Within ML-DFT-HSE06, triclinic KCaScCl6 [P1] is found to have an estimated energy band gap of 5.62 eV.
Within ML-DFT-r2SCAN, monoclinic Ba2La2Co4O11 [P2/m] is found to have a G-modulus of 73 GPa.